Surrogate-model predictions for materials that may not exist

RbNaDy2C4O12 [C2/c] | ML-DFT-HSE06 (remark: 4f levels left out) | predicted smallest direct gap 6.6 eV